Predictions of a model fitted to DFT (not calculations)

crystal, method, remark, effective work function (EWF) [eV]
"GaPb on a ZrO2 substrate, with 7 interfacial O atoms per nm²", ML-r²SCAN, a learned potential made the glass; this method failed a lab check, 4.57
Mo3La on a ZrO2 substrate, ML-r²SCAN, a learned potential made the glass; this method failed a lab check, 3.59
crystalline Ti3Ir on amorphous HfO2 with 7 O/nm² between them, ML-r²SCAN, a learned potential made the glass; this method failed a lab check, 3.84
Ti3Hf on amorphous Al2O3 with 7 O/nm² between them, ML-r²SCAN, a learned potential made the glass; this method failed a lab check, 3.55
Mn3Co on an Al2O3 substrate, ML-r²SCAN, a learned potential made the glass; this method failed a lab check, 4.33
largely disordered SrZr on a ZrO2 substrate, ML-r²SCAN, a learned potential made the glass; this method failed a lab check, 3.52
"crystalline Hf on a HfSiO4 substrate, with 7 interfacial O atoms per nm²", ML-r²SCAN, a learned potential made the glass; this method failed a lab check, 3.84
crystalline Zr3N on amorphous ZrO2, ML-r²SCAN, a learned potential made the glass; this method failed a lab check, 3.60
"crystalline CrMo on a ZrO2 substrate, with 4.5 interfacial O atoms per nm²", ML-r²SCAN, a learned potential made the glass; this method failed a lab check, 4.10
"largely disordered Au3Ta on an Al2O3 substrate, with 2 interfacial O atoms per nm²", ML-r²SCAN, a learned potential made the glass; this method failed a lab check, 4.82
crystalline Ru3Sc on a ZrO2 substrate, ML-r²SCAN, a learned potential made the glass; this method failed a lab check, 3.99
largely disordered Y3Mg on a SiO2 substrate, ML-r²SCAN, a learned potential made the glass; this method failed a lab check, 3.16
Co3Hf on amorphous HfO2 with 2 O/nm² between them, ML-r²SCAN, a learned potential made the glass; this method failed a lab check, 4.04
Os on a HfSiO4 substrate, ML-r²SCAN, a learned potential made the glass; this method failed a lab check, 4.71
crystalline Mo3Ti on a ZrO2 substrate, ML-r²SCAN, a learned potential made the glass; this method failed a lab check, 3.83
"Bi3Pt on a HfO2 substrate, with 7 interfacial O atoms per nm²", ML-r²SCAN, a learned potential made the glass; this method failed a lab check, 5.21
Ba3Be on a ZrO2 substrate, ML-r²SCAN, a learned potential made the glass; this method failed a lab check, 3.55
Be3Tl on a HfO2 substrate, ML-r²SCAN, a learned potential made the glass; this method failed a lab check, 3.47
crystalline Nb3Ta on a ZrO2 substrate, ML-r²SCAN, a learned potential made the glass; this method failed a lab check, 3.65
"crystalline Cd on an Al2O3 substrate, with 7 interfacial O atoms per nm²", ML-r²SCAN, a learned potential made the glass; this method failed a lab check, 5.26
crystalline AuRu on amorphous ZrO2, ML-r²SCAN, a learned potential made the glass; this method failed a lab check, 4.80
Sb3Y on a SiO2 substrate, ML-r²SCAN, a learned potential made the glass; this method failed a lab check, 3.98
crystalline Hf3NbO4 on amorphous Al2O3, ML-r²SCAN, a learned potential made the glass; this method failed a lab check, 4.71
Ni3Mg on a SiO2 substrate, ML-r²SCAN, a learned potential made the glass; this method failed a lab check, 3.65